Approximate values from a learned model for known or invented materials (not simulated directly)

formula & space group & theory & net magnetization [μ_B/atom] \\
\hline
Sr$_2$CuRuO$_6$ & I4/m, No. 87 & ML-r2SCAN & 0.08 \\
Nb$_6$Ni$_{17}$P$_7$ & I4mm, No. 107 & ML-r2SCAN & 0.00 \\